Predictions of a model fitted to DFT (not first-principles results):

Calculations on RbCoF3 in Cmcm with ML-r2SCAN+U yield an E_form of -2.6 eV atom⁻¹.

With ML-r2SCAN+rVV10, we obtain for H25C11N13 in Immm an E_form of -0.1 eV atom⁻¹.

Calculations on nickel zirconium sulfide (Ni₃ZrS₃) in R-3, rhombohedral with ML-DFT-r2SCAN yield an E_form of -0.8 eV atom⁻¹.

Calculations on Ac2 H4 Te1 in R-3m, rhombohedral with ML-DFT-r2SCAN yield an E_form of -1.1 eV atom⁻¹.

Calculations on Ag2 Al2 Lu1 Pd1 Sc1 Y2 in P-6m2, hexagonal with ML-DFT-r2SCAN yield an E_form of -0.5 eV atom⁻¹.

Calculations on KHgAlTe3 in P21/c with ML-DFT-r2SCAN yield an E_form of -0.7 eV atom⁻¹.

Calculations on C1 Mg6 N2 in I4mm, tetragonal with ML-DFT-r2SCAN yield an E_form of -0.4 eV atom⁻¹.

With ML-DFT-r2SCAN, we obtain for Ca2Ta2CoNi11P8 in P42/n an E_form of -0.7 eV atom⁻¹.